Estimates for ideal, clean interfaces

| Compound | Theory | Remark | Work of separation [J/m²] |
|---|---|---|---|
| TaRu(110) (P4/mmm) covered by CoSn2(110) (I4/mcm) | ML-r2SCAN+rVV10 | - | 3.38 |
| Cu3Au(111) on NaTaO3(010) (orthorhombic perovskite type) | ML-r2SCAN+rVV10 | this method failed a lab check: a work of adhesion's change between two substrates | 0.61 |
| Fm-3m ZrO2(110) on Fm-3m YN(100) | ML-r2SCAN+rVV10 | - | 2.03 |
| P4/mmm NbIr(101) on Pm-3m SmRh(100) | ML-r2SCAN+rVV10 | - | 4.17 |
| Pt3Si(110) (C2/m) covered by TiAl3(112) (I4/mmm) | ML-r2SCAN+rVV10 | - | 4 |
| Cs2TeBr6(100) (Fm-3m) covered by Ti5Si3(10-10) (P63/mcm) | ML-r2SCAN+rVV10 | this method failed a lab check: work of separation | 0.72 |
| MgV2O6(001) (C2/m) covered by NaRhO2(10-14) (R-3m) | ML-r2SCAN+rVV10 | - | 1.26 |
| Tl(0001) on YVO4(100) (zircon type) | ML-r2SCAN+rVV10 | this method failed a lab check: a work of adhesion's change between two substrates | 0.47 |
| Pm-3m SrMg(100) on P4/nmm LaOF(101) | ML-r2SCAN+rVV10 | this method failed a lab check: work of separation | 0.81 |
| K2Te(111) (Fm-3m) covered by Pd(100) (Fm-3m) | ML-r2SCAN+rVV10 | this method failed a lab check: work of separation | 1.02 |
| AlInAs2(100) (P-4m2) [zincblende (110)] covered by Ba2ZnO3(010) (C2/c) | ML-r2SCAN+rVV10 | - | 0.51 |
| TiSi2(001) (Fddd) covered by MoO2(100) (P21/c) | ML-r2SCAN+rVV10 | - | 2.39 |
| P63/mmc V2AlC(0001) on Pm-3m PrCd(111) | ML-r2SCAN+rVV10 | - | 2.8 |
| TaGe2(10-11) (P6222) covered by Ti(0001) (P63/mmc) | ML-r2SCAN+rVV10 | - | 4.01 |
| Ni2Ge(001) (Pnma) covered by Sn(100) (I41/amd) | ML-r2SCAN+rVV10 | - | 3.01 |
| ZrB2(0001) (P6/mmm) covered by TiSi2(010) (Fddd) | ML-r2SCAN+rVV10 | - | 4.04 |
| Si(111) (Fd-3m) covered by SrTiO3(100) (Pm-3m) | ML-r2SCAN+rVV10 | - | 1.5 |
| AgScO2(0001) (R-3m) covered by Ba3P2O8(0001) (R-3m) | ML-r2SCAN+rVV10 | - | 1.13 |
| CaZnF4(001) (I41/a) covered by BaF2(111) (Fm-3m) | ML-r2SCAN+rVV10 | - | 0.75 |
| Pm-3m NbRh3(111) on Fm-3m ZrB12(111) | ML-r2SCAN+rVV10 | - | 5.86 |
| R-3m Ti5Al2C3(0001) on Pnma CsPbBr3(010) | ML-r2SCAN+rVV10 | this method failed a lab check: work of separation | 2.11 |
| Pd(001) on BaWO4(101) (scheelite type) | ML-r2SCAN+rVV10 | this method failed a lab check: a work of adhesion's change between two substrates | 0.72 |
| SiTe2(10-10) (P-3m1) covered by NbP(103) (I41md) | ML-r2SCAN+rVV10 | - | 1.05 |
| NbRuSb(110) (F-43m) covered by InS(010) (Pnnm) | ML-r2SCAN+rVV10 | - | 2 |
| AlN(11-20) (P63mc) covered by Ta5B6(010) (Cmmm) | ML-r2SCAN+rVV10 | this method failed a lab check: work of separation | 2.77 |
| Nb3B4(101) (Immm) covered by Nb3Pt(110) (Pm-3n) | ML-r2SCAN+rVV10 | - | 5.4 |
| CuAl2(211) (I4/mcm) covered by TaP(103) (I41md) | ML-r2SCAN+rVV10 | - | 2.13 |
| Sr(0001) (P63/mmc) covered by MoN(10-11) (P63mc) | ML-r2SCAN+rVV10 | - | 2.27 |
| PtSe2(0001) (P-3m1) covered by TaP(101) (I41md) | ML-r2SCAN+rVV10 | - | 1.07 |
| KBr(110) (Fm-3m) covered by V3Si(110) (Pm-3n) | ML-r2SCAN+rVV10 | this method failed a lab check: work of separation | 0.91 |
| P21/m HfTe3(001) on P4/nmm LaCuOSe(102) | ML-r2SCAN+rVV10 | this method failed a lab check: work of separation | 0.58 |
| Ca4P2O(001) (I4/mmm) covered by V3Si(110) (Pm-3n) | ML-r2SCAN+rVV10 | this method failed a lab check: work of separation | 1.72 |